Machine-learning estimates, not calculations

According to ML-hybrid DFT (HSE06), P on B's site next to Si on N's site in h-BN (P63/mmc) (remark: shallow levels aren't counted) has an ε(0/-) − E_v of 4.19 eV.
At the ML-estimated hybrid DFT (HSE06) level, the complex formed by a Be atom occupying a W lattice site and Mn in an interstitial position in 2H-WSe₂ (No. 194) (remark: shallow levels aren't counted) shows an ε(-/2-) − E_v of 1.1 eV.
According to estimated hybrid DFT (HSE06), C on S's site next to interstitial Na in 2H-MoS2 (P63/mmc) (remark: shallow levels aren't counted) has an ε(+/0) − E_v of 0.2 eV.
At the ML-hybrid DFT (HSE06) level, the complex formed by a Mn atom occupying an Al lattice site and Cl in an interstitial position in wurtzite AlN (remark: shallow levels aren't counted) shows an ε(-/2-) − E_v of 4.08 eV.